README: all listed values are machine-learned estimates of what the stated method would give and should not be cited as calculations or measurements. Some random noise has been added.

With exchange and correlation described by estimated r2SCAN+rVV10, the relaxed work of adhesion for Sn(100) on TaSi2(10-11) (C40 structure) with O at a dose of 4.5e14 cm^-2 between them (remark: this method has passed no lab check, and failed one on pairs that react) is 0.8 J/m².
For K(110)/rhombohedral perovskite-type LaAlO3(11-20) with 4.9 Mg atoms per square nanometre between film and substrate (remark: not checked against measurements), the separation energy per unit area (after relaxation, impurity kept on the side that minimizes the energy) at the estimated r2SCAN level of theory is 0.7 J/m².
For LiF(001) (rock salt structure) covered first with C at a coverage of 1 ML and then with Al(001) (remark: this method failed a lab check: a work of adhesion's change between two substrates), the estimated r2SCAN+rVV10 work of separation after relaxation is 0.2 J/m2.
The predicted work of separation for Ga(010) on corundum-type Al2O3(01-12) with 6.2 atoms of Ti per square nanometre where the two meet (remark: this method failed a lab check: a work of adhesion's change between two substrates), using estimated r2SCAN+rVV10, is 1.74 J/m2.
We consider the Pb(111)/MgO(110) (rock salt structure) boundary decorated with O at 0.71 monolayer coverage (remark: not checked against measurements), for which the estimated r2SCAN work of separation after relaxation is 1.0 J/m².
For Au(111) bonded to TiN(001) (rock salt structure) with S at 0.42 monolayer coverage in between (remark: not checked against measurements), the interfacial work of separation (both surfaces relaxed, impurity retained by the one that binds it more strongly) at the estimated r2SCAN level of theory is 0.7 J/m2.
The estimated r2SCAN relaxed work of separation (impurity left on the energetically preferred surface) for Li(110) in contact with anti-CdI2-type Ta2C(0001) across an interface containing Cl at 7.4 atoms per nm² (remark: not checked against measurements) is 0.7 J/m².
What does estimated r2SCAN give for the relaxed separation work of Rh(111)/ZrSiO4(100) (zircon structure) with 5.1e14 S atoms per square centimetre between film and substrate (remark: not checked against measurements)? 0.0 J/m2.
Using estimated r2SCAN+rVV10, we find that the interfacial work of separation (both surfaces relaxed, impurity retained by the one that binds it more strongly) for the Au(111)/Si-ended X1 oxyorthosilicate-type La2SiO5(010) interface with S at 8.9 atoms per nm² (remark: this method failed a lab check: a work of adhesion's change between two substrates) is 0.4 J/m2.
